Neural-network predictions for known or invented materials.

Compound  Space group  Theory  Predicted band gap [eV]
Ag₇NbP₄  No. 215  ML-DFT-HSE06  0.96
GaZrTaO₆  No. 4  ML-DFT-HSE06  5.01
Cs₃ZnGe₂As  No. 14  ML-G0W0 with spin-orbit coupling  1.87
VMoO₂  No. 64  ML-DFT-HSE06  0.00
Si16H20CoN14S2  P-1  ML-DFT-HSE06  3.85
Mg3O2Se  Cmcm  ML-G0W0 with spin-orbit coupling  4.52
SrZrBeCN₅  No. 4  ML-DD-RSH-CAM with spin-orbit coupling  2.69
ThSb₄O₁₂  No. 139  ML-DFT-HSE06  3.16